Approximate values from a learned model for materials that may not exist (not calculations)

Within ML-DFT-r2SCAN, ZnFe₄Se₈ in F4̄3m, No. 216 is found to have a bulk modulus of 53 GPa. Within ML-DFT-r2SCAN, NaNiPO₄ in Imma, No. 74 is found to have a bulk modulus of 123 GPa.